# Machine-learning estimates for possibly hypothetical materials

Calculations on Cu₃VS₄(100) [P-43m] contacted by Ti₂O₃(11-20) [R-3c] with ML-r2SCAN+rVV10 with HSE06 band edges (remark: this method failed a lab check) yield a Schottky barrier Φn of 0.5 eV.